Machine-learning estimates, not calculations

| Formula | Method | Remark | Work of separation [J/m²] |
|---|---|---|---|
| Er$_2$O$_2$Se(01$\bar{1}$1) (P$\bar{3}$m1) on GaN(110) (F$\bar{4}$3m) | estimated r2SCAN+rVV10 | - | 1.03 |
| P63/mmc MnAs(10-10) on Pna21 CdP2(100) | estimated r2SCAN+rVV10 | this method failed a lab check: work of separation | 0.69 |
| ThRh$_3$(110) (Pm$\bar{3}$m) on ScAlO$_3$(100) (Pnma) | estimated r2SCAN+rVV10 | this method failed a lab check: work of separation | 1.85 |
| La(001) on TaN-ended Ta2N(−12−11) (ε-Fe2N structure) | estimated r2SCAN+rVV10 | this method has passed no lab check, and failed one on pairs that react | 2.59 |
| Ba(110)/B-terminated NbB$_2$(0001) interface | estimated r2SCAN+rVV10 | this method has passed no lab check, and failed one on pairs that react | 2.76 |
| CoSi(110) (P2$_1$3) on LaPt$_2$(110) (Fd$\bar{3}$m) | estimated r2SCAN+rVV10 | - | 3.17 |
| PtGeSe(010) (Pca2$_1$) on Al$_4$CO$_4$(010) (Cmc2$_1$) | estimated r2SCAN+rVV10 | - | 0.48 |
| Ni$_2$In$_3$(0001) (P$\bar{3}$m1) on Cr$_2$AlC(0001) (P6$_3$/mmc) | estimated r2SCAN+rVV10 | - | 3.27 |